Crystal; Space group; System; Theory; Remark; Result
single-layer PtS₂ supported on Al (100); -; -; ML-r²SCAN+rVV10; -; unrelaxed work of separation 0.8 J/m²
non-crystalline Ga₇Ta₇₅Se₁₈; -; -; ML-r²SCAN+rVV10; a learned potential made the glass; density 13.9 g/cm³
As₂CrTi; R3̄m, rhombohedral; -; ML-r²SCAN, quasi-harmonic to first order; -; mean linear thermal expansion at 300 K by r2SCAN 11 10⁻⁶/K
C₂RbS₆Sm; C2/c, monoclinic; Ba substituting for Rb, in the growth that favours it most; ML-r²SCAN with HSE06 band edges; further charges may be stable; formation energy with Fermi level in mid gap 0.7 eV
amorphous Cu69Hf19La12; -; -; ML-r2SCAN; a learned potential made the glass; formation energy -0.1 eV/atom
B₄MoO₂₀SiTm₆; R3̄, rhombohedral; -; ML-HSE06; -; electronic permittivity 3.7
amorphous In63Nb21W16 oxide; -; -; ML-r²SCAN+rVV10; a learned potential made the glass; density 6.4 g/cm³
ordered LiBaSb₀.₅As₀.₅; P6̄m2, hexagonal; -; ML-HSE06; -; predicted band gap 1.3 eV
In; I4/mmm; dilute Ti solute; ML-r2SCAN; -; heat of solution from its element 0.3 eV
single-layer GeS supported on AuAl₂ (111); -; -; ML-r²SCAN+rVV10; -; unrelaxed work of separation 1.2 J/m²
Al₃P₂Rh₂Sc₄Ti; Cm, monoclinic; vacancy-mediated Ti self-diffusion, path: the easiest; ML-r²SCAN on a learned potential's paths; -; migration barrier 2.3 eV
P4/nmm LaOF(001) on Fd-3m Si(100); -; -; ML-r²SCAN+rVV10 with HSE06 band edges; -; valence offset (film less substrate) -3.3 eV